Surrogate-model predictions

PtSb (10-10)/FePt (001) interface / ML-estimated r2SCAN+rVV10 / work of interfacial separation: 2.8 J/m^2
P4/nmm InBi(001) on Fm-3m Pb(110) / ML-estimated r2SCAN+rVV10 / work of interfacial separation: 0.64 J/m^2
MgAu (100)/CsCuO (100) interface / ML-estimated r2SCAN+rVV10 (remark: this method failed a lab check: work of separation) / work of interfacial separation: 0.89 J/m^2
HfH<sub>2</sub> (101)/LaBr<sub>3</sub> (10-10) interface / ML-estimated r2SCAN+rVV10 (remark: this method failed a lab check: work of separation) / work of interfacial separation: 0.37 J/m^2
CaF<sub>2</sub> (111)/NaI (100) interface / ML-estimated r2SCAN+rVV10 / work of interfacial separation: 0.24 J/m^2
La (111)–Ta-terminated tungsten carbide-type TaN (10−11) interface / ML-estimated r2SCAN+rVV10 (remark: this method has passed no lab check, and failed one on pairs that react) / work of separation (WoS): 2.95 J/m^2
CoGe (001)/Fe<sub>3</sub>Al<sub>2</sub>Si<sub>4</sub> (001) interface / ML-estimated r2SCAN+rVV10 / work of interfacial separation: 4.69 J/m^2
Im-3m Ta(100) on P-3m1 Pr2O2Se(01-11) / ML-estimated r2SCAN+rVV10 (remark: this method failed a lab check: work of separation) / work of interfacial separation: 1.88 J/m^2
FeB (001)/TbTe (100) interface / ML-estimated r2SCAN+rVV10 / work of interfacial separation: 1.82 J/m^2
VP (10-10)/PtO<sub>2</sub> (010) interface / ML-estimated r2SCAN+rVV10 (remark: this method failed a lab check: work of separation) / work of interfacial separation: 3.71 J/m^2
R-3m LaSb5O12(10-14) on P2/c ScNbO4(110) / ML-estimated r2SCAN+rVV10 / work of interfacial separation: 0.86 J/m^2
CuZn (110)–ScN (001) interface / ML-estimated r2SCAN+rVV10 (remark: this method failed its lab check) / work of separation (WoS): 1.24 J/m^2
Tl (0001)–Sn-terminated SrSnO<sub>3</sub> (010) interface / ML-estimated r2SCAN+rVV10 (remark: this method failed a lab check: a work of adhesion's change between two substrates) / work of separation (WoS): 0.94 J/m^2
P6/mmm ThIr5(11-21) on P4/mmm TiAl(101) / ML-estimated r2SCAN+rVV10 / work of interfacial separation: 4.99 J/m^2
BaAg<sub>5</sub> (0001)/Nb<sub>3</sub>Al<sub>2</sub>C (100) interface / ML-estimated r2SCAN+rVV10 / work of interfacial separation: 2.37 J/m^2
Al (110)/Ta<sub>2</sub>N (10-10) interface / ML-estimated r2SCAN+rVV10 / work of interfacial separation: 3.32 J/m^2
P212121 BaSiO3(001) on F-43m NbFeSb(110) / ML-estimated r2SCAN+rVV10 / work of interfacial separation: 0.74 J/m^2
Nb<sub>2</sub>GaC (10-10)/tetragonal GeO<sub>2</sub> (100) interface / ML-estimated r2SCAN+rVV10 (remark: this method failed a lab check: work of separation) / work of interfacial separation: 1.63 J/m^2
Zr<sub>2</sub>Si (001)/Ca<sub>3</sub>AsN (100) interface / ML-estimated r2SCAN+rVV10 (remark: this method failed a lab check: work of separation) / work of interfacial separation: 1.3 J/m^2
LaNi<sub>2</sub> (111)/Ir (111) interface / ML-estimated r2SCAN+rVV10 / work of interfacial separation: 3.74 J/m^2
Ti<sub>5</sub>Si<sub>4</sub> (101)/ScPt (110) interface / ML-estimated r2SCAN+rVV10 / work of interfacial separation: 2.97 J/m^2
P63/mmc Sr(10-10) on Pm-3m LuPd(111) / ML-estimated r2SCAN+rVV10 / work of interfacial separation: 1.77 J/m^2
YIr<sub>2</sub> (110)/Ti (0001) interface / ML-estimated r2SCAN+rVV10 / work of interfacial separation: 5.54 J/m^2
HoS (100)/KBr (110) interface / ML-estimated r2SCAN+rVV10 (remark: this method failed a lab check: work of separation) / work of interfacial separation: 0.47 J/m^2